Estimates, from a fitted model

# ML-estimated incompressibility [GPa]; ML-estimated volume per atom [Å³]
Ni2B50: 217 7.35
Sn5Te4S: 38.5 30.4
MgSc3P3S13: 33.4 22.5
P6/mmm Rb0.1K0.9As4IO6: 27.0 18.58
In4SnGe2Se4: 37.7 27.2
Sr2BaCu2(BiO4)2: 74 15.07
P21 Cu(BrO3)2: 22.6 14.69
BaSi4H12Cl2O8: 19.2 12.69
KSmSe2: 37.8 29.9
AlBTa: 214 12.27
CuTiO3: 90 10.98
CoGeBi2: 69 22.5
Fm-3m Y0.75Sc0.25H1.9: 83 11.26
LiCr4GaO8: 189 10.02
SrLi3Fe2Hg: 35.1 20.0
K4Mg23: 26.3 28.2
R-3c Sc0.1Ga0.9F3: 27.9 12.06
NiSi0.4Ir0.6O3: 219 9.74
Im-3m V0.03Mo0.97: 262 15.41
FeBS2I: 29.7 21.6
InAg: 68 20.2
CaCoO2: 109 12.45
Lu2H: 64 19.93
Cs2Cd(CO3)2: 39.3 16.30
Ba2PtO4: 105 16.37
BaEu2Fe2O7: 136 13.16
P4/mmm Ce2Al8Rh: 88 19.36
Li3LaTe3: 31.3 27.0
Fe3.24Cd0.76: 124 13.46
BIrCl: 84 15.50
P6/mmm EuTe5: 28.1 32.9
Ca2Ce2Lu2V2O13: 108 13.79